Rough figures, taken from calculations and perturbed at random

| compound | space group | system | theory | remark | result |
|---|---|---|---|---|---|
| bixbyite indium oxide | Ia-3, cubic | tin substitutional on indium neighboring a nitrogen substitutional on oxygen | approximate hybrid DFT (HSE06) | - | binding energy (positive if they attract) (N_O(-1) + Sn_In(+1) → N_O–Sn_In(0)) 1.01 eV |
| alpha-quartz silica | P3221, trigonal | oxygen-site vacancy neighboring a boron substitutional on silicon | approximate hybrid DFT (HSE06) | - | binding energy (positive if they attract) (B_Si(0) + v_O(0) → B_Si–v_O(0)) 3.58 eV |
| monoclinic ordered Hf0.5Zr0.5O2 | Pc, monoclinic | tungsten substitutional on hafnium neighboring a strontium substitutional on hafnium, ordered alloy phase | approximate hybrid DFT (HSE06) | - | transition level above valence band (0/-1) 3.63 eV |
| α-beryllium oxide | - | boron substitutional on beryllium neighboring a boron substitutional on beryllium | approximate hybrid DFT (HSE06) | - | transition level above valence band (0/-1) 7.22 eV |
| 3C-silicon carbide | - | phosphorus substitutional on silicon neighboring an oxygen substitutional on carbon | approximate hybrid DFT (HSE06) | - | binding energy (positive if they attract) (O_C(+2) + P_Si(+1) → O_C–P_Si(+3)) -1.4 eV |
| monoclinic gallium oxide | - | oxygen divacancy | approximate hybrid DFT (HSE06) | - | transition level above valence band (+2/0) 2.52 eV |
| zincblende gallium phosphide | - | vacancy-assisted diffusion of substitutional zinc on gallium sites, 4- charge state | approximate DFT (r2SCAN) | The guest and the vacancy have formal charges of one sign, so they may repel, and be kept together only by the definition | migration barrier (in all three dimensions) 1.87 eV |
| sinoite (disilicon dinitride oxide) | - | carbon substitutional on nitrogen neighboring a carbon substitutional on nitrogen | approximate hybrid DFT (HSE06) | - | binding energy (positive if they attract) (C_N(-1) + C_N(0) → C_N–C_N(-1)) 0.52 eV |